All results below come from a machine-learned surrogate that estimates what the named method would give; none is a calculation or measurement. Some random noise has been added.

For the Cd(Y)-V(O) associate in C-type yttrium oxide, the binding energy for neutral pair from neutral constituents (energy cost of separating the pair) at the ML-predicted HSE06 level of theory is 5.31 eV.
The table lists the ML-predicted HSE06 total cluster binding energy for a dopant-vacancy complex of composition GaBV in diamond-cubic germanium (remark: all defects neutral) as 0.7 eV.
ML-predicted HSE06 predicts the binding energy (positive if they attract) (between neutral defects) for Sb on Ge's site next to interstitial Cu in diamond-cubic Ge (Fd-3m) to be 0.3 eV.
For the best-site segregation energy (interface minus semiconductor interior) of an extra tungsten atom between lattice sites at the interface between TiSb and Si(001) (remark: an idealized interface), ML-predicted r2SCAN yields -2.66 eV.
For the relaxed interfacial work of separation of the V(110)/rhombohedral oxyfluoride-type YOF(0001) interface with hydrogen at a coverage of 0.12 ML (remark: this method failed a lab check: a work of adhesion's change between two substrates), ML-predicted r2SCAN+rVV10 yields about 0.64 J/m².
For K(110) bonded to TaN(110) (rock salt type) with sulfur at 1.17 monolayer coverage in between (remark: this method has passed no lab check, and failed one on pairs that react), the ML-predicted r2SCAN+rVV10 relaxed work of separation (impurity left on the energetically preferred surface) is 2.1 J/m².
Density functional theory with ML-predicted HSE06 puts the binding energy (positive if they attract) (between neutral defects) for a Fe–Se defect pair (Feᵢ–Se_{Ge}) in zinc-blende Si₀.₅Ge₀.₅ (alloy in an ordered configuration) at 0.72 eV.
The complex binding energy (neutral defects, energy cost of separating the pair) obtained with ML-predicted HSE06 for a Sc dopant on a Hf site paired with an As dopant on a Zr site in ordered Hf0.5Zr0.5O2 (#7, chemically ordered alloy) is 4.63 eV.
For an interstitial H atom adjacent to Ag incorporated on the In sublattice in zinc blende InP, the binding energy (> 0 is attractive) for neutral pair from neutral constituents expected from ML-predicted HSE06 is 1.9 eV.
The work of separation (relaxed separated slabs minus the joined interface, per unit area, with the impurity on its preferred side) that ML-predicted r2SCAN+rVV10 assigns to a layer of W(110) on a substrate of ζ-Fe2N-type V2C(111) with fluorine impurities at 3.4e14 cm⁻² sandwiched between them (remark: this method has passed no lab check, and failed one on pairs that react) is 2.89 J/m².
Evaluating the binding energy of the complex (isolated defects minus complex) for neutral defects for a Co–Ta defect pair (Co_i–Ta_i) in cubic AsGa with ML-predicted HSE06 gives 1.48 eV.
Q: What is the ML-predicted HSE06 association energy for neutral pair from neutral constituents (energy released on pairing) for C on Si's site next to interstitial Mn in zinc-blende SiGe (F-43m, an ordered alloy)? A: about 1.13 eV.
The ML-predicted HSE06 functional places the interstitial-to-cluster binding energy for a vacancy whose nearest neighbours include one N in Si after capturing interstitial ruthenium (remark: all defects neutral) at 3.7 eV.
The ML-predicted HSE06 number for the binding energy for neutral defects (positive if bound) of vanadium on the Al site adjacent to the Al vacancy in aluminum arsenide (AlAs) is about 2.2 eV.
